Properties predicted by machine learning for known or invented materials:

an ML model of the study of a defect (r2SCAN, against HSE06's band edges) run on monoclinic Ag2CdGeTeS3 (Cm), N in an interstitial position (N_i) (remark: further charges may be stable) finished: ΔEf of the defect at midgap under optimal growth conditions for its formation = 3.30 eV
ML-r2SCAN with HSE06's shift run on non-crystalline phosphorus scandium titanium oxide (Sc/(P+Sc+Ti) = 0.21, Ti/(P+Sc+Ti) = 0.06) (remark: a learned potential made the glass; this method failed a lab check) finished: estimated Tauc gap energy ET = 4.92 eV
ML-r2SCAN+U run on orthorhombic Al7VFeP7O32 (Pbam) finished: elastic shear modulus = 84 GPa
ML-r²SCAN run on triclinic O2Ir13 (P-1) finished: estimated energy band gap = 0.00 eV